Surrogate-model predictions

Calculations on R-3m CdCl2(0001) on P-3m1 CaMg2As2(0001) with ML-predicted r²SCAN+rVV10 yield a W_sep of 0.26 J/m^2.
With ML-predicted r²SCAN+rVV10, we obtain for a cubic MgAu (110)/TiO₂ (101) [I4₁/amd] stack (remark: this method failed a lab check: work of separation) a W_sep of 0.98 J/m^2.
With ML-predicted r²SCAN+rVV10, we obtain for Rh (001) on top of ReB₂ (112̄0) (remark: this method has passed no lab check, and failed one on pairs that react) a W_sep of 5.51 J/m^2.
With ML-predicted r²SCAN+rVV10, we obtain for a hexagonal BN (0001)/tetragonal LaOF (001) stack a W_sep of 0.27 J/m^2.